# Learned estimates of DFT results for possibly hypothetical materials (not simulated directly)

Calculations on Tl(0001) bonded to corundum-type Ga2O3(01−12) with ML-r2SCAN+rVV10 with HSE06 band edges yield an electron Schottky barrier of 1.0 eV.
Calculations on Fe(110) bonded to WO3(010) with ML-r2SCAN+rVV10 with HSE06 band edges yield an electron Schottky barrier of -0.1 eV.
With ML-r2SCAN+rVV10 with HSE06 band edges, we obtain for Co(0001) bonded to TiO2-terminated SrTiO3(001) an electron Schottky barrier of 0.4 eV.
Calculations on Ag(001) bonded to CaMoO4(112) with ML-r2SCAN+rVV10 with HSE06 band edges yield an electron Schottky barrier of 0.6 eV.
With ML-r2SCAN+rVV10 with HSE06 band edges, we obtain for CoAl(110) bonded to CaF2(110) an electron Schottky barrier of 3.8 eV.
Calculations on Mg(0001) bonded to YAlO3(100) with ML-r2SCAN+rVV10 with HSE06 band edges yield an electron Schottky barrier of 2.4 eV.
With ML-r2SCAN+rVV10 with HSE06 band edges, we obtain for Tl(0001) bonded to Sr-terminated SrZrO3(010) an electron Schottky barrier of 2.1 eV.
With ML-r2SCAN+rVV10 with HSE06 band edges, we obtain for CuAu(101) bonded to MgCO3(10−14) an electron Schottky barrier of 3.1 eV.
Calculations on W(110) bonded to ZnAl2O4(001) with ML-r2SCAN+rVV10 with HSE06 band edges yield an electron Schottky barrier of 2.4 eV.
Calculations on Nb(110) bonded to GaPO4(01−12) with ML-r2SCAN+rVV10 with HSE06 band edges yield an electron Schottky barrier of 2.3 eV.
With ML-r2SCAN+rVV10 with HSE06 band edges, we obtain for Au(001) bonded to La2O3(0001) an electron Schottky barrier of 3.0 eV.
Calculations on Sb(0001) on BaO-ended BaSnO3(001) (cubic perovskite structure) with ML-r2SCAN+rVV10 with HSE06 band edges yield an electron Schottky barrier of 0.6 eV.
Calculations on Cd(0001) bonded to GaPO4(01−12) with ML-r2SCAN+rVV10 with HSE06 band edges yield an electron Schottky barrier of 2.3 eV.
Calculations on Pt(111) bonded to LiGaO2(010) with ML-r2SCAN+rVV10 with HSE06 band edges yield an electron Schottky barrier of 2.2 eV.
With ML-r2SCAN+rVV10 with HSE06 band edges, we obtain for Pt(001) bonded to LiTaO3(11−20) an electron Schottky barrier of 2.0 eV.
With ML-r2SCAN+rVV10 with HSE06 band edges, we obtain for Rh(001) on Ga2O3(010) (β-gallia structure) an electron Schottky barrier of 1.3 eV.
With ML-r2SCAN+rVV10 with HSE06 band edges, we obtain for Hf(0001) on Ta2O5(100) (B-type pentoxide structure) an electron Schottky barrier of 0.7 eV.
With ML-r2SCAN+rVV10 with HSE06 band edges, we obtain for Ru(0001) on NaF(001) (rock salt structure) an electron Schottky barrier of 4.3 eV.
Calculations on Tl(0001) bonded to Hf-terminated SrHfO3(101) with ML-r2SCAN+rVV10 with HSE06 band edges yield an electron Schottky barrier of 2.4 eV.
With ML-r2SCAN+rVV10 with HSE06 band edges, we obtain for Mg(0001) bonded to ZnTiO3(0001) an electron Schottky barrier of 0.7 eV.
With ML-r2SCAN+rVV10 with HSE06 band edges, we obtain for Ir(001) bonded to GaN(11−20) an electron Schottky barrier of 1.5 eV.
With ML-r2SCAN+rVV10 with HSE06 band edges, we obtain for CuPd(110) on BeO(10−10) (wurtzite structure) an electron Schottky barrier of 5.6 eV.
Calculations on Cd(0001) bonded to ZnO(11−20) with ML-r2SCAN+rVV10 with HSE06 band edges yield an electron Schottky barrier of 0.0 eV.